According to ML-r2SCAN+U and HSE06, LiNpV2AsO9 in P1 has a static dielectric constant of 16.

At the ML-r2SCAN and r2SCAN+rVV10 level, cubic SrPt in Fm-3m shows a static dielectric constant of 21.